crystal & space group & method & optical dielectric constant \\
\hline
trigonal K2PtC6N6 & P-31m & ML-DFT-r2SCAN & 2.2 \\